ML-HSE06 with spin–orbit coupling predicts that the junction between AlSb and Al0.625Ga0.375As0.125Sb0.875, coherently strained to (110)-oriented InAs (remark: this method failed a lab check) has a barrier height for holes going from the first layer to the second layer of -0.1 eV.
ML-HSE06 with spin–orbit coupling predicts that the junction between Al0.875Ga0.125As0.25P0.6875Sb0.0625 and In0.125Al0.0625Ga0.8125As0.4375P0.5625, coherently strained to (001)-oriented GaP (remark: this method failed a lab check) has a barrier height for holes going from the first layer to the second layer of -0.4 eV.
ML-HSE06 with spin–orbit coupling gives the junction between HgCdTe (68.75% Hg) and CdSeTe (87.5% Te), coherently strained to (001)-oriented CdTe (remark: this method failed a lab check) a barrier height for holes going from the first layer to the second layer of 0.4 eV.
ML-HSE06 with spin–orbit coupling gives the junction between AlAs and MgSe, coherently strained to (110)-oriented GaAs (remark: this method failed a lab check) a barrier height for holes going from the first layer to the second layer of 1.4 eV.
ML-HSE06 with spin–orbit coupling predicts that the junction between In0.3125Ga0.6875As0.1875Sb0.8125 and AlGaAs (62.5% Al), coherently strained to (001)-oriented InAs (remark: this method failed a lab check) has a barrier height for holes going from the first layer to the second layer of 0.6 eV.
ML-HSE06 with spin–orbit coupling predicts that In0.0625Ga0.9375As/InP on InP0.875Sb0.125(001) (remark: this method failed a lab check) has a barrier height for holes going from the first layer to the second layer of 0.6 eV.
ML-HSE06 with spin–orbit coupling predicts that Si0.5625Ge0.4375/Si0.90625Ge0.09375 on Si0.95Ge0.05(110) (remark: this method failed a lab check) has a barrier height for holes going from the first layer to the second layer of 0.4 eV.
ML-HSE06 with spin–orbit coupling predicts that the junction between In0.6875Ga0.3125As0.5P0.5 and In0.5Al0.5As0.9375Sb0.0625, coherently strained to (001)-oriented GaAs0.375Sb0.625 (remark: this method failed a lab check) has a barrier height for holes going from the first layer to the second layer of 0.0 eV.
ML-HSE06 with spin–orbit coupling gives In0.3125Al0.5625Ga0.125Sb/In0.3125Al0.3125Ga0.375Sb on In0.25Al0.75Sb(001) (remark: this method failed a lab check) a barrier height for holes going from the first layer to the second layer of -0.1 eV.
ML-HSE06 with spin–orbit coupling gives the junction between ZnSTe (37.5% Te) and GaAsP (31.25% P), coherently strained to (110)-oriented Zn0.4375Mg0.5625S0.6875Te0.3125 (remark: this method failed a lab check) a barrier height for holes going from the first layer to the second layer of -0.5 eV.
ML-HSE06 with spin–orbit coupling predicts that the junction between AlGaAs (75% Al) and ZnMgS (56.25% Zn), coherently strained to (001)-oriented InP (remark: this method failed a lab check) has a barrier height for holes going from the first layer to the second layer of 1.4 eV.
ML-HSE06 with spin–orbit coupling predicts that the junction between InGaAs (56.25% In) and GaPSb (62.5% Sb), coherently strained to (001)-oriented GaSb (remark: this method failed a lab check) has a barrier height for holes going from the first layer to the second layer of -0.3 eV.